Estimated by a model fitted to DFT

cubic LaRh$_2$(110)/cubic YIr$_2$(110) interface by ML-predicted r²SCAN+rVV10 -> ideal work of separation (W$_{sep}$) 4.61 J m⁻²
hexagonal NbN(10$\bar{1}$0)/cubic Ge(111) interface by ML-predicted r²SCAN+rVV10 (remark: this method failed a lab check: work of separation) -> ideal work of separation (W$_{sep}$) 1.44 J m⁻²
I4/mmm Ba2PbO4(110) on P6222 CrSi2(10-10) by ML-predicted r²SCAN+rVV10 -> ideal work of separation (W$_{sep}$) 2.97 J m⁻²
tetragonal TiAl$_3$(112)/tetragonal BiOF(001) interface by ML-predicted r²SCAN+rVV10 (remark: this method failed a lab check: work of separation) -> ideal work of separation (W$_{sep}$) 1.07 J m⁻²
marcasite-type OsSb$_2$(110)/rhombohedral Ba$_2$PCl(10$\bar{1}$4) interface by ML-predicted r²SCAN+rVV10 -> ideal work of separation (W$_{sep}$) 0.94 J m⁻²
tetragonal ZrO$_2$(001)/rhombohedral Ga$_2$O$_3$(01$\bar{1}$2) interface by ML-predicted r²SCAN+rVV10 -> ideal work of separation (W$_{sep}$) 2.43 J m⁻²
R-3m Bi2Se3(0001) on P-3m1 Nd2O2Se(0001) by ML-predicted r²SCAN+rVV10 -> ideal work of separation (W$_{sep}$) 0.56 J m⁻²
cubic Ir(111)/orthorhombic Ta$_5$B$_6$(010) interface by ML-predicted r²SCAN+rVV10 -> ideal work of separation (W$_{sep}$) 6.54 J m⁻²